crystal, symmetry, case, functional, remark, result
Mg2ZnGa3TeP3S2, R3m, "neutral S vacancy (V_S), S-rich conditions", ML-r2SCAN+rVV10, -, E_form 4.41 eV
"CdBr2(0001) [4H polytype]/GeGa3(100) (Imma), coincidence cell 2", -, -, ML-r2SCAN+rVV10, this method failed a lab check, work of separation 0.22 J/m²
interface between LaCu2 and AlGaN2(000-1), -, -, ML-r2SCAN with HSE06 band edges, this method failed a lab check, Schottky barrier Φn 2.26 eV
YAg3Te3, R-3, (11-23) surface plane, ML-r²SCAN, -, ionization potential (IP) 5.14 eV
non-crystalline SiO2-Al2O3-Y2O3-La2O3 (molar ratio 59.2:19:10.6:11.3), -, -, an ML model of a learned potential, -, dens. 3.62 g/cm^3
ordered Cd0.2Zn0.8Te, I-4m2, -, "ML-r2SCAN, averaged at 300 K, over all directions", -, average effective mass of holes 0.57 m0
BeCo2GeBi3B6S16, P1, -, ML-r²SCAN, -, CBM effective mass 5.5 m0
Pm-3m AuZn(100) on Fm-3m SrS(100), -, -, ML-r2SCAN+rVV10 with HSE06 band edges, this method failed a lab check, Schottky barrier Φn 0.89 eV
K3HgTe3, C2/m, (010) surface plane, ML-r2SCAN+rVV10, -, ionization potential (IP) 3.87 eV
RbEuBi, P4/nmm, -, ML-HSE06, -, predicted Eg 1.33 eV
non-crystalline Te78Ge8Se8Si6, -, -, ML-r2SCAN+D3, a learned potential made the glass, energy of formation (E_form) 0.06 eV atom⁻¹
Na2LiCo6TeSe2O18, P1, -, ML-r2SCAN+U, -, bulk modulus 94 GPa
Nd6Sn3S14, P3, "neutral S vacancy (V_S), S-rich conditions", ML-r2SCAN+rVV10, -, E_form 1.53 eV
C17H12BrClN2O, P-1, -, ML-HSE06, -, predicted Eg 3.38 eV
Er2Ge2O7, C2/m, "(010) surface, from the bulk band edges", ML-HSE06, 4f levels left out, ionization potential (IP) 7.10 eV
Ba2CBiP, P2_1/m, -, ML-HSE06, -, predicted Eg 0.27 eV